Approximate values from a learned model for real and hypothetical materials (not first-principles results)

With ML-r²SCAN+rVV10, we obtain for a zinc telluride (110)/cubic carbon(111) junction, coincidence cell 3 (remark: this method failed a lab check) an interface separation energy of 2.2 J/m^2. With ML-r²SCAN+rVV10, we obtain for titanium diselenide/monolayer germanium selenide an unrelaxed work of separation W_sep of 0.3 J/m^2. With ML-r2SCAN, we obtain for LaFeP4 in Pbam a formation energy from the elements of -0.8 eV per atom. Calculations on tetragonal CdAg2SiSe4 in I-42m with ML-r2SCAN yield an electronic dielectric permittivity εel (r2SCAN meta-GGA) of 7.2. Calculations on Va_N in orthorhombic PNH2 in Cmc2_1 with ML-HSE06 (remark: further charges may be stable) yield an acceptor ionization energy (0/-1) of 3.2 eV. Calculations on the (100) surface of BaGeH4 in Pnma with ML-r2SCAN yield a VBM depth below vacuum of 4.9 eV. With ML-r2SCAN, we obtain for the (110) surface of Sn7GeTe16 in Im-3 a work function of 4.9 eV. With ML-r2SCAN, we obtain for PtS-type PtO a hole effective mass mh* of 0.7 m_0. Calculations on a (211)-oriented surface of orthorhombic AgBi5Nb4O18 (silver bismuth niobium oxide) in Pmc2_1 with ML-r2SCAN yield a surface energy of 0.9 J/m^2. With ML-r2SCAN, we obtain for orthorhombic RaCaS2 (radium calcium sulfide) in Cmce a hole effective mass mh* of 1.0 m_0. Calculations on monoclinic Mn16O31 (manganese oxide) in Cm with ML-PBEsol+U yield a low-frequency dielectric constant of 17. With ML-r2SCAN, we obtain for a (1-30)-oriented surface of triclinic Sr-Co-Cu-Rh compound Sr6CoCu6Rh2 in P1 a DFT-r2SCAN COOH adsorption energy of -2.5 eV. With ML-r²SCAN with HSE06's shift, we obtain for melt-quenched amorphous Ti0.8Ta0.2O2.1 (remark: a learned potential made the glass; this method failed a lab check) a predicted Tauc optical gap of 4.1 eV. Calculations on C6H4BO2Cl in C2/c with ML-r²SCAN0 yield a low-frequency dielectric constant of 3.6. With ML-r2SCAN, we obtain for a (10-17)-oriented surface of rhombohedral Ni-Cu-Al compound NiCu2Al3 in R-3m a work function of 4.5 eV. With ML-HSE06, we obtain for Mg4Zn4Se3S3O2 in C2/c a predicted electronic band gap of 3.0 eV. Calculations on a film of tungsten monoboride on 4H-SiC(000-1) with ML-r²SCAN with HSE06 band edges (remark: this method failed a lab check) yield an n-type SBH of 1.2 eV. Calculations on 2L-As2O3 with ML-r²SCAN+rVV10 (remark: this method failed a lab check) yield a separation work of 0.28 J/m^2. Calculations on a (100)-oriented surface of monoclinic Ca3USc2P6 (calcium uranium scandium phosphide) in C2/m with ML-r2SCAN yield a VBM depth below vacuum of 4.4 eV. Calculations on monoclinic HgOsBr6 (mercury osmium bromide) in C2/c with ML-r²SCAN and r²SCAN+rVV10 yield a low-frequency dielectric constant of 9. With ML-r²SCAN with HSE06 band edges, we obtain for a film of iridium ditelluride on 6H-SiC(0001) (remark: this method failed a lab check) an n-type SBH of 1.0 eV. With ML-r2SCAN, we obtain for largely disordered SrZr deposited on a-ZrO2 (remark: a learned potential made the glass; this method failed a lab check) an eWF of 3.5 eV. With ML-r2SCAN, we obtain for melt-quenched amorphous Si0.55Sr0.36Mg0.09O1.55 (remark: a learned potential made the glass) a static relative permittivity of 8. With ML-r²SCAN+rVV10, we obtain for palladium(100)/monolayer α-In2Se3 (octahedral indium down) an unrelaxed work of separation W_sep of 2.1 J/m^2. Calculations on melt-quenched amorphous Zn0.42Ge0.3W0.22La0.06O1.77 with ML-r²SCAN with HSE06's shift (remark: a learned potential made the glass; this method failed a lab check) yield a predicted Tauc optical gap of 4.3 eV. With ML-r²SCAN+rVV10, we obtain for 2L-GeAs2Se6 (remark: this method failed a lab check) a separation work of 0.28 J/m^2. With ML-r²SCAN+rVV10, we obtain for titanium nitride (001)/Sr-terminated strontium molybdate(IV) (001) (remark: this method failed a lab check) a work of interfacial separation per unit area of 0.9 J/m^2. Calculations on N_P in monoclinic Ba3Sn2P4 (barium tin phosphide) in P2_1/c (Δμ at the growth limit of lowest defect ΔHf) with ML-r²SCAN+rVV10 with HSE06 band edges (remark: further charges may be stable) yield a midgap formation energy of 1.6 eV. With ML-r2SCAN, we obtain for Pd4SnH2 in C2 a predicted electronic band gap of 0.0 eV. Calculations on CaCuSiAu2SeO8 in Pc with ML-r2SCAN yield an elastic shear modulus of 28 GPa. With ML-r2SCAN, we obtain for crystalline Mo3Be on amorphous HfO2 with 7 O/nm² between them (remark: a learned potential made the glass) an unrelaxed work of separation of 2.5 J/m^2. Calculations on Va_O migration in tetragonal PtO2 (platinum oxide) in P4_2/mnm (ion charge: -2, path: the easiest) with ML-r²SCAN on a learned potential's paths yield an activation energy for migration of 2.4 eV.